SrVO3 (space group Cmcm), neutral V vacancy, V-rich by ML-DFT-r2SCAN → formation energy E_f 6.0 eV
K₃BaSi₈ (space group P6/mmm), neutral vacancy on the potassium sublattice (VK), K-rich by ML-DFT-r2SCAN → formation energy E_f 1.3 eV
ordered ScSe₀.₅S₀.₅ (space group P6̄m2), neutral vacancy on the sulfur sublattice (VS), S-rich by ML-r2SCAN+rVV10 → formation energy E_f 5.0 eV
Gd₂UHfO₈ (space group Pmm2), neutral vacancy on the oxygen sublattice (VO), O-rich by ML-DFT-r2SCAN → formation energy E_f 3.6 eV
Sc2Co3Al9 (space group Cmcm), neutral Co vacancy, Co-rich by ML-DFT-r2SCAN → formation energy E_f 2.4 eV
CaMg2 (space group P63/mmc), neutral Ca vacancy, Ca-rich by ML-DFT-r2SCAN → formation energy E_f 1.7 eV
NiPdGa (space group Pnma), neutral Ni vacancy, Ni-rich by ML-DFT-r2SCAN → formation energy E_f 0.8 eV
Sr3La3Sn4 (space group Amm2), neutral Sr vacancy, Sr-rich by ML-DFT-r2SCAN → formation energy E_f 2.1 eV
HfTi3O8 (space group Cmmm), neutral O vacancy, O-rich by ML-r2SCAN+U → formation energy E_f 5.2 eV
MgMnS₂ (space group R3m), neutral vacancy on the magnesium sublattice (VMg), Mg-rich by ML-r2SCAN+rVV10 → formation energy E_f 5.7 eV
Sr₃Tm₂Si₂ (space group Immm), neutral vacancy on the silicon sublattice (VSi), Si-rich by ML-DFT-r2SCAN → formation energy E_f 2.7 eV
Ba₃MoO₆ (space group Cc), neutral vacancy on the oxygen sublattice (VO), O-rich by ML-DFT-r2SCAN → formation energy E_f 4.3 eV
Ba₅ScO₆ (space group C2/m), neutral vacancy on the oxygen sublattice (VO), O-rich by ML-DFT-r2SCAN → formation energy E_f 6.5 eV
HfTa₃Ti₈Sn₂C₈ (space group R3), neutral vacancy on the hafnium sublattice (VHf), Hf-rich by ML-DFT-r2SCAN → formation energy E_f 5.1 eV
Ba4Sr8Ca4LaAsS16 (space group I4/m), neutral S vacancy, S-rich by ML-r2SCAN+rVV10 → formation energy E_f 5.3 eV
Mg₂ScSbO₆ (space group P2₁/c), neutral vacancy on the oxygen sublattice (VO), O-rich by ML-DFT-r2SCAN → formation energy E_f 4.3 eV
MgPt₂Ni (space group Fm3̄m), neutral vacancy on the platinum sublattice (VPt), Pt-rich by ML-DFT-r2SCAN → formation energy E_f 1.4 eV
ZnIn₃Sn₃Bi₉Pd₄ (space group C2/m), neutral vacancy on the bismuth sublattice (VBi), Bi-rich by ML-DFT-r2SCAN → formation energy E_f 0.7 eV
Nb₃Al (space group Amm2), neutral vacancy on the aluminum sublattice (VAl), Al-rich by ML-DFT-r2SCAN → formation energy E_f 3.4 eV
V2Se3 (space group P21/m), neutral V vacancy, V-rich by ML-DFT-r2SCAN → formation energy E_f 2.8 eV
Bi₃Te₂Se (space group Fmm2), neutral vacancy on the selenium sublattice (VSe), Se-rich by ML-r2SCAN+rVV10 → formation energy E_f 1.6 eV
AlBiTe₃ (space group R3m), neutral vacancy on the tellurium sublattice (VTe), Te-rich by ML-r2SCAN+rVV10 → formation energy E_f 1.6 eV
Y5CuZnBi (space group Fmmm), neutral Bi vacancy, Bi-rich by ML-DFT-r2SCAN → formation energy E_f 3.7 eV
CaAg₂Cd₉ (space group I4₁/amd), neutral vacancy on the calcium sublattice (VCa), Ca-rich by ML-DFT (LDA) → formation energy E_f 2.4 eV
LiCa₂ICl₄ (space group P1̄), neutral vacancy on the iodine sublattice (VI), I-rich by ML-r2SCAN+rVV10 → formation energy E_f 4.2 eV
Cl₃Si (space group C2/m), neutral vacancy on the chlorine sublattice (VCl), Cl-rich by ML-DFT-r2SCAN → formation energy E_f 3.3 eV
HfMg₆InPN₈ (space group Pmn2₁), neutral vacancy on the magnesium sublattice (VMg), Mg-rich by ML-DFT-r2SCAN → formation energy E_f 5.9 eV
Hf4Ni4InSn3 (space group P-43m), neutral Hf vacancy, Hf-rich by ML-DFT-r2SCAN → formation energy E_f 3.3 eV
Zr₂W₂AlC₃ (space group P6₃/mmc), neutral vacancy on the aluminum sublattice (VAl), Al-rich by ML-DFT-r2SCAN → formation energy E_f 2.2 eV
ordered Sb₂Se₁.₅Te₁.₅ (space group Pmc2₁), neutral vacancy on the tellurium sublattice (VTe), Te-rich by ML-r2SCAN+rVV10 → formation energy E_f 1.3 eV
Hf₂TeO₆ (space group P2₁/c), neutral vacancy on the oxygen sublattice (VO), O-rich by ML-DFT-r2SCAN → formation energy E_f 3.7 eV
CaAs2Sn (space group P4/mmm), neutral Sn vacancy, Sn-rich by ML-DFT-r2SCAN → formation energy E_f 0.7 eV